A fitted model's guesses (not calculations).

[ML-r²SCAN+U] SrCu2F6 (P-31m): band gap pressure coefficient = -14 meV/GPa
[ML-r2SCAN] Co16Zn15B (Cmmm): volumetric mass density = 8.62 g/cc
[ML-r²SCAN+rVV10 shifted to the HSE06 gap] K5Na4Li2Zn2As5 (Pmmn): refractive index n (λ = 589 nm) = 3.12
[ML-r2SCAN] Cr9CoB6 (I4/m): elastic modulus = 458 GPa
[ML-r2SCAN] Al6SSi2 (Immm): Re εr at 633 nm wavelength = 4.9
[ML-r2SCAN] Co3NbTeSe3 (R3m): polaron binding energy E_pol (electron) = 11 meV
[ML-r2SCAN] LuY7O12 (I2_12_12_1), for T = 300 K: lattice thermal diffusivity (D_lat) = 4.8 mm²/s
[ML-r²SCAN+rVV10] KTh2Se6 (Immm): ωp,max = 5.74 eV
[ML-r2SCAN] Sc3TiC2O2 (P3m1): ωp,max = 3.42 eV
[ML-r2SCAN] Th4Zn3Si (R-3m): interband part of Im ε(ω) at a photon energy of 1.5 eV = 37.9
[ML-r2SCAN] Cs2BeO2 (P2_1/c): wavenumber of the most intense infrared band = 1130 cm^-1
[ML-r2SCAN] Mn2Ir5SiB2 (P4/mbm): Fermi-level density of states = 0.165 per eV per atom